Machine-learning estimates, not calculations

## Immm V₃B₄(001) grown on P6₃/mmc V₂AlC(0001)
estimated r2SCAN+rVV10 results
work of separation: 5.23 J/m²

## Pnnm Zr₂Se(010) grown on I4₁md NbAs(101)
estimated r2SCAN+rVV10 results
work of separation: 3.34 J/m²

## Pnma GdGaO3(100) on F-43m CuI(110)
estimated r2SCAN+rVV10 results
work of separation: 0.3 J/m²

## P6₃mc InN(101̄0) grown on I4̄2d MgSiAs₂(001)
estimated r2SCAN+rVV10 results
work of separation: 1.73 J/m²

## Cmcm AgCuS(001) grown on F4̄3m AlP(111)B
estimated r2SCAN+rVV10 results
work of separation: 2.4 J/m²

## R3̄c AlF₃(0001) grown on P4₂/mnm CoF₂(100)
estimated r2SCAN+rVV10 results
work of separation: 0.93 J/m²

## Cmcm BaPd(111) grown on Fd3̄m LiGa(111)
estimated r2SCAN+rVV10 results
work of separation: 1.1 J/m²

## Ta(110) on Si-terminated W5Si3-type Mo₅Si₃(110)
estimated r2SCAN+rVV10 results
remark: this method has passed no lab check, and failed one on pairs that react
work of separation: 4.51 J/m²

## Fddd SrN₆(001) grown on P6₃mc GaN(0001)A
estimated r2SCAN+rVV10 results
work of separation: 1.1 J/m²

## Cmcm NbB(010) on P42/mnm IrO2(100)
estimated r2SCAN+rVV10 results
work of separation: 5.46 J/m²

## F4̄3m NiMnSb(111) grown on Fm3̄m Al(100)
estimated r2SCAN+rVV10 results
work of separation: 2.61 J/m²

## Fm3̄m Cu(110) grown on P3̄1c Ti₃O(0001)
estimated r2SCAN+rVV10 results
work of separation: 4.09 J/m²

## Fm3̄m Ca(110) grown on Fd3̄m ZnAl₂O₄(100)
estimated r2SCAN+rVV10 results
remark: this method failed a lab check: work of separation
work of separation: 3.35 J/m²

## Pm3̄m SrTl(100) grown on P6₃/mmc YSF(101̄0)
estimated r2SCAN+rVV10 results
remark: this method failed a lab check: work of separation
work of separation: 0.88 J/m²

## K(110) on rock salt-type LiCl(110)
estimated r2SCAN+rVV10 results
remark: this method failed a lab check: a work of adhesion's change between two substrates
work of separation: 0.33 J/m²

## Fm3̄m Rh(100) grown on P4̄2₁m BaTe₃(001)
estimated r2SCAN+rVV10 results
remark: this method failed a lab check: work of separation
work of separation: 2.32 J/m²

## P6₃/mmc Mg(0001) grown on Im3̄m Na(100)
estimated r2SCAN+rVV10 results
work of separation: 0.69 J/m²

## Al(001) on olivine-type BeAl₂O₄(100)
estimated r2SCAN+rVV10 results
remark: this method failed a lab check: a work of adhesion's change between two substrates
work of separation: 1.65 J/m²

## Im-3m Li(100) on Cmcm Pd3S(111)
estimated r2SCAN+rVV10 results
work of separation: 2.65 J/m²

## P2₁3 CoSi(100) grown on I4/mmm BaO₂(110)
estimated r2SCAN+rVV10 results
remark: this method failed a lab check: work of separation
work of separation: 1.59 J/m²

## Fm3̄m Na₂S(110) grown on F4̄3m SiGe(110)
estimated r2SCAN+rVV10 results
work of separation: 0.93 J/m²

## Fm3̄m TiN(100) grown on I4/mcm Hf₂Ge(211)
estimated r2SCAN+rVV10 results
work of separation: 2.25 J/m²

## Cmcm ScGe(001) grown on P3̄m1 Nd₂O₃(0001)
estimated r2SCAN+rVV10 results
remark: this method failed a lab check: work of separation
work of separation: 1.33 J/m²

## Fm3̄m Co(111) grown on P6₃/mmc GaS(0001)
estimated r2SCAN+rVV10 results
remark: this method failed a lab check: work of separation
work of separation: 0.75 J/m²